ML-r2SCAN+rVV10 with HSE06 band edges predicts that Pm-3m VRh3(100) on P63mc GaN(10-10) (remark: this method failed a lab check) has a Schottky barrier to the conduction band of 1.16 eV.
ML-r2SCAN+rVV10 with HSE06 band edges gives Pnma Sr3GeO(010) on I4/mcm KInTe2(100), fit 2 a valence band discontinuity ΔEv (positive if higher in the film) of 1.75 eV.